# ML estimates for materials that may not exist (not calculations)

With ML-r2SCAN meta-GGA, we obtain for the (10-11) facet of rhombohedral MgW6O12 (space group R-3) a surface formation energy of 1.28 J/m².
With ML-r2SCAN meta-GGA, we obtain for melt-quenched amorphous Al2O3–SiO2–MgO (29.9 mol% Al2O3, 46.8 mol% SiO2, 23.4 mol% MgO) (remark: a learned potential made the glass) a static dielectric constant of 6.84.
With ML-r2SCAN+D4, we obtain for orthorhombic SeGe (space group Pnma) a formation energy of -0.24 eV per atom.
Calculations on melt-quenched amorphous SiO2–Al2O3–B2O3 (77.3 mol% SiO2, 13.5 mol% Al2O3, 9.2 mol% B2O3) with ML-r2SCAN+rVV10 (remark: a learned potential made the glass) yield a density of 2.25 g/cm^3.
With ML-r2SCAN+rVV10 with HSE06 band edges, we obtain for the cubic RbH(100)/orthorhombic BaZnF4(010) interface a valence band offset (RbH relative to BaZnF4) of 4.22 eV.
With ML-r2SCAN+rVV10 with HSE06 band edges, we obtain for a ZrSiTe contact to 1L MoTe2 (remark: this method failed a lab check) a Schottky barrier Φ_n of 1.17 eV.
Calculations on O_N in orthorhombic ordered Sc0.5Al0.5N (space group Pmc2_1) with ML-r2SCAN with HSE06 band edges (remark: further charges may be stable) yield a (+1/0) thermodynamic transition level above the valence band edge of 3.55 eV.
With ML-HSE06 hybrid DFT, we obtain for orthorhombic KGeN (space group Pnma) an estimated VBM–CBM gap of 2.44 eV.
With ML-r2SCAN+U, we obtain for monoclinic Cu2CrO5 (space group C2/c) a formation energy of -1.17 eV per atom.
With ML-r2SCAN meta-GGA, we obtain for SiO2/HfO2 (amorphous, oxide dipole layer with Sc/Ca = 75/25) (remark: a learned potential made the glass; this method failed a lab check; the HfO2 is largely crystalline) a V_t shift of -0.334 V.
Calculations on the (001) facet of orthorhombic MgCr2B6 (space group Immm) with ML-r2SCAN meta-GGA yield a surface formation energy of 1.99 J/m².
Calculations on melt-quenched amorphous Mg14Te33Se53 (at.%) with ML-r2SCAN+rVV10 (remark: a learned potential made the glass) yield a density of 4.81 g/cm^3.